Estimated by a model fitted to DFT

quartz (SiO2) (P3221), Se substituting for O beside Se on the O site / estimated HSE06 / binding energy evaluated at the valence band's top: 0.33 eV
β-Ga2O3, nearest-neighbor pair of a nitrogen interstitial and a Be_Ga substitution / ML-predicted HSE06 / pair binding energy (Be_Ga(-1) + N_i(+2) → Be_Ga–N_i(+1)): 1.91 eV
zinc-blende InP, Cd at a site normally held by In with a single Ca atom replacing In as its nearest neighbour / ML-HSE06 / charge-conserving binding energy for Ca_In(-1) + Cd_In(-1) → Ca_In–Cd_In(-2): -0.31 eV
alpha-Al2O3, aluminum vacancy beside sodium replacing an aluminum atom / ML-HSE06 / binding energy (positive if they attract) (Na_Al(+1) + v_Al(+2) → Na_Al–v_Al(+3)): 1.05 eV
monoclinic HfO2, one La atom in place of a host Hf atom with the N_i defect as its nearest neighbour / estimated HSE06 / binding energy for La_Hf(-1) + N_i(+3) → La_Hf–N_i(+2): 1.22 eV
rutile GeO2 (P42/mnm), barium in place of one germanium atom paired with gallium replacing a germanium atom / ML-estimated HSE06 / complex binding energy for total charge 0: 0.86 eV
4H-SiC, single Sc atom replacing Si and O on the C sublattice on neighbouring sites / ML-predicted HSE06 / pair binding energy (O_C(+1) + Sc_Si(-1) → O_C–Sc_Si(0)): 2 eV
c-Si, Li_i defect and a single Pd atom replacing Si side by side / estimated HSE06 / pair binding energy (Pd_Si(0) + Li_i(+1) → Pd_Si–Li_i(+1)): 0.32 eV
bixbyite In2O3, nearest-neighbor pair of a Sr_In substitution and a Hf_In substitution / ML-estimated HSE06 / binding energy of the neutral pair: 2.53 eV
zinc-blende GaSb (F-43m), N on Sb's site next to interstitial vanadium (V, which isn't a vacancy) / ML-predicted HSE / binding energy (positive if they attract) (N_Sb(0) + vanadium_i(0) + e⁻ → N_Sb–vanadium_i(-1)): 0.66 eV
HfSiO4 (I41/amd), complex of the Zn_Si substitutional defect and the Ni_i defect at nearest-neighbour separation / ML-estimated HSE06 / complex binding energy for total charge +3: 1.43 eV
ZrSiO4 (I41/amd), Sr replacing a Si atom beside Al replacing a Zr atom / estimated HSE06 / binding energy (positive if they attract) (Al_Zr(-1) + Sr_Si(-1) → Al_Zr–Sr_Si(-2)): 0.92 eV